Estimated by a model fitted to DFT

We ran ML-estimated r2SCAN+rVV10 on a ScAl$_3$ (110)/Cu (110) stack and found that its work of separation (WoS) is 3.11 J/m².
When a ScN (100)/Zr$_3$GeO$_8$ (001) stack is calculated with ML-estimated r2SCAN+rVV10, the work of separation (WoS) is 1.46 J/m².
When a W$_2$C (101)/CaSO$_4$ (001) stack is calculated with ML-estimated r2SCAN+rVV10 (remark: this method failed a lab check: work of separation), the work of separation (WoS) is 0.96 J/m².
We ran ML-estimated r2SCAN+rVV10 on a TmMg (100)/MgAl$_2$C$_2$ (10-11) stack (remark: this method failed a lab check: work of separation) and found that its work of separation (WoS) is 1.99 J/m².